Learned estimates of DFT results for materials that may not exist.

Sn₂Sc₅Si in No. 55, neutral missing scandium atom (v_Sc), μ_Sc at the Sc-rich limit; ML-DFT (r2SCAN); defect formation enthalpy ΔH_f 1.75 eV
IrZn₃ in No. 194, neutral missing iridium atom (v_Ir), μ_Ir at the Ir-rich limit; ML-DFT (r2SCAN); defect formation enthalpy ΔH_f 0.83 eV
Cu2CdGeS4 in P21, neutral S vacancy, S-rich; ML-r2SCAN+rVV10; defect formation enthalpy ΔH_f 2.06 eV
Ag₂K₁₁Fr₂P₅ in No. 194, neutral missing silver atom (v_Ag), μ_Ag at the Ag-rich limit; ML-r2SCAN+rVV10; defect formation enthalpy ΔH_f 1.30 eV
AgZn₂Al₃Be₄Li₂S₁₂ in No. 15, neutral missing sulfur atom (v_S), μ_S at the S-rich limit; ML-DFT (r2SCAN); defect formation enthalpy ΔH_f 3.21 eV
TiCo2Sn in Fm-3m, neutral Co vacancy, Co-rich; ML-DFT (r2SCAN); defect formation enthalpy ΔH_f 0.75 eV
Ca6Cr2Cd3BN9 in C2/c, neutral N vacancy, N-rich; ML-DFT (r2SCAN); defect formation enthalpy ΔH_f 1.76 eV
MnAg₂GeS₄ in No. 7, neutral missing manganese atom (v_Mn), μ_Mn at the Mn-rich limit; ML-DFT (r2SCAN); defect formation enthalpy ΔH_f 3.59 eV
SnTiO₄ in No. 65, neutral missing oxygen atom (v_O), μ_O at the O-rich limit; ML-DFT (r2SCAN); defect formation enthalpy ΔH_f 4.24 eV
VNa₃O₄ in No. 121, neutral missing oxygen atom (Va_O), μ_O at the O-rich limit; ML-r2SCAN+U; defect formation enthalpy ΔH_f 5.45 eV
Cr₁₃HgO₁₈ in No. 1, neutral missing oxygen atom (v_O), μ_O at the O-rich limit; ML-r2SCAN+U; defect formation enthalpy ΔH_f 4.48 eV
BaMo3(BO3)4 in C2, neutral O vacancy, O-rich; ML-r2SCAN+U; defect formation enthalpy ΔH_f 5.34 eV
Pt3CTe in P-1, neutral C vacancy, C-rich; ML-DFT (r2SCAN); defect formation enthalpy ΔH_f 0.55 eV
Fe₃As₂ in No. 139, neutral missing iron atom (v_Fe), μ_Fe at the Fe-rich limit; ML-DFT (r2SCAN); defect formation enthalpy ΔH_f 0.17 eV
Cu₃In₅Zn₂Mg₁₀N₂₀ in No. 15, neutral missing nitrogen atom (v_N), μ_N at the N-rich limit; ML-DFT (r2SCAN); defect formation enthalpy ΔH_f -0.24 eV
AlLiB₁₄ in No. 74, neutral missing aluminum atom (v_Al), μ_Al at the Al-rich limit; ML-DFT (r2SCAN); defect formation enthalpy ΔH_f 1.65 eV
Al₆MgCa₂O₁₂ in No. 148, neutral missing calcium atom (v_Ca), μ_Ca at the Ca-rich limit; ML-DFT (r2SCAN); defect formation enthalpy ΔH_f 9.68 eV
Nb₂BS MAX phase, neutral missing boron atom (v_B), μ_B at the B-rich limit; ML-DFT (r2SCAN); defect formation enthalpy ΔH_f 1.85 eV
ZnCaSi₂N₄ in No. 82, neutral missing nitrogen atom (v_N), μ_N at the N-rich limit; ML-DFT (r2SCAN); defect formation enthalpy ΔH_f 4.39 eV
Ni₄SrGeP₂ in No. 65, neutral missing phosphorus atom (v_P), μ_P at the P-rich limit; ML-DFT (r2SCAN); defect formation enthalpy ΔH_f 2.56 eV
RuOS in No. 198, neutral missing oxygen atom (v_O), μ_O at the O-rich limit; ML-DFT (r2SCAN); defect formation enthalpy ΔH_f 3.98 eV
ScFe4P2 in P42/mnm, neutral Fe vacancy, Fe-rich; ML-DFT (r2SCAN); defect formation enthalpy ΔH_f 1.00 eV
Bi₃Mg₈AsSe₂ in No. 5, neutral missing selenium atom (v_Se), μ_Se at the Se-rich limit; ML-DFT (r2SCAN); defect formation enthalpy ΔH_f 4.21 eV
LiYTe₂ in No. 62, neutral missing lithium atom (v_Li), μ_Li at the Li-rich limit; ML-DFT (r2SCAN); defect formation enthalpy ΔH_f 2.30 eV